Within ML-r²SCAN with HSE06's shift, a-In16Ge11Se59S14 (at.%) (remark: a learned potential made the glass; this method failed a lab check) is found to have an estimated Tauc optical gap of 1.61 eV.

a-Ge42Te6Se52 (at.%) was studied in ML-r²SCAN with HSE06's shift (remark: a learned potential made the glass; this method failed a lab check), where its estimated Tauc optical gap equals 1.08 eV.

amorphous Sb45Ge27Se28 was studied in ML-r²SCAN with HSE06's shift (remark: a learned potential made the glass; this method failed a lab check), where its estimated Tauc optical gap equals 0.31 eV.

amorphous Zr53Lu47 oxide was studied in ML-r²SCAN with HSE06's shift (remark: a learned potential made the glass; this method failed a lab check), where its estimated Tauc optical gap equals 5.20 eV.

Within ML-r²SCAN with HSE06's shift, amorphous Mo94W6 oxide (remark: a learned potential made the glass; this method failed a lab check) is found to have an estimated Tauc optical gap of 3.87 eV.

Within ML-r²SCAN with HSE06's shift, amorphous Hf64Si21Mg15 oxide (remark: a learned potential made the glass; this method failed a lab check) is found to have an estimated Tauc optical gap of 5.73 eV.

amorphous Si35B34Sr31 oxide was studied in ML-r²SCAN with HSE06's shift (remark: a learned potential made the glass; this method failed a lab check), where its estimated Tauc optical gap equals 6.51 eV.

a-(TiO2)0.791(Nb2O5)0.07(ZnO)0.139 was studied in ML-r²SCAN with HSE06's shift (remark: a learned potential made the glass; this method failed a lab check), where its estimated Tauc optical gap equals 4.04 eV.

Within ML-r²SCAN with HSE06's shift, a-(Ta2O5)0.83(Ga2O3)0.11(La2O3)0.06 (remark: a learned potential made the glass; this method failed a lab check) is found to have an estimated Tauc optical gap of 4.74 eV.

a-Hf0.77Al0.23O0.75N0.75 was studied in ML-r²SCAN with HSE06's shift (remark: a learned potential made the glass; this method failed a lab check), where its estimated Tauc optical gap equals 3.38 eV.

a-(HfO2)0.765(In2O3)0.204(Al2O3)0.031 was studied in ML-r²SCAN with HSE06's shift (remark: a learned potential made the glass; this method failed a lab check), where its estimated Tauc optical gap equals 4.19 eV.

Within ML-r²SCAN with HSE06's shift, amorphous Hf22Te78 (remark: a learned potential made the glass; this method failed a lab check) is found to have an estimated Tauc optical gap of 1.00 eV.

a-Sb54Te12Se34 (at.%) was studied in ML-r²SCAN with HSE06's shift (remark: a learned potential made the glass; this method failed a lab check), where its estimated Tauc optical gap equals 0.58 eV.

amorphous Ga31K27W23Ta19 oxide was studied in ML-r²SCAN with HSE06's shift (remark: a learned potential made the glass; this method failed a lab check), where its estimated Tauc optical gap equals 4.53 eV.

a-As30Te45Se25 (at.%) was studied in ML-r²SCAN with HSE06's shift (remark: a learned potential made the glass; this method failed a lab check), where its estimated Tauc optical gap equals 0.85 eV.

Within ML-r²SCAN with HSE06's shift, a-Si0.97Zr0.03O1.85N0.1 (remark: a learned potential made the glass; this method failed a lab check) is found to have an estimated Tauc optical gap of 5.99 eV.

Within ML-r²SCAN with HSE06's shift, amorphous Sn86Ge9Ga5 oxide (remark: a learned potential made the glass; this method failed a lab check) is found to have an estimated Tauc optical gap of 2.27 eV.

Within ML-r²SCAN with HSE06's shift, a-(SiO2)0.601(Nb2O5)0.252(K2O)0.147 (remark: a learned potential made the glass; this method failed a lab check) is found to have an estimated Tauc optical gap of 4.58 eV.

Within ML-r²SCAN with HSE06's shift, amorphous Sr68N12Ca12Ge8 oxide (remark: a learned potential made the glass; this method failed a lab check) is found to have an estimated Tauc optical gap of 3.81 eV.

Within ML-r²SCAN with HSE06's shift, a-(La2O3)0.42(Al2O3)0.261(ZrO2)0.319 (remark: a learned potential made the glass; this method failed a lab check) is found to have an estimated Tauc optical gap of 5.42 eV.

Within ML-r²SCAN with HSE06's shift, amorphous Si83Ca13Y4 oxynitride with 47% N (remark: a learned potential made the glass; this method failed a lab check) is found to have an estimated Tauc optical gap of 5.04 eV.

a-(ZrO2)0.795(La2O3)0.127(Ta2O5)0.078 was studied in ML-r²SCAN with HSE06's shift (remark: a learned potential made the glass; this method failed a lab check), where its estimated Tauc optical gap equals 5.06 eV.

a-(Al2O3)0.468(HfO2)0.387(Y2O3)0.145 was studied in ML-r²SCAN with HSE06's shift (remark: a learned potential made the glass; this method failed a lab check), where its estimated Tauc optical gap equals 5.84 eV.

a-In15Si9Te15S61 (at.%) was studied in ML-r²SCAN with HSE06's shift (remark: a learned potential made the glass; this method failed a lab check), where its estimated Tauc optical gap equals 1.34 eV.